A fitted model's guesses (not first-principles results)

With ML-r2SCAN with HSE06 band edges, we obtain for a film of rhenium on 6H-SiC(0001) (remark: this method failed a lab check) an electron Schottky barrier of 1.26 eV.
With ML-r2SCAN with HSE06 band edges, we obtain for a film of vanadium diboride on silicon(001) (remark: this method failed a lab check) an electron Schottky barrier of 0.50 eV.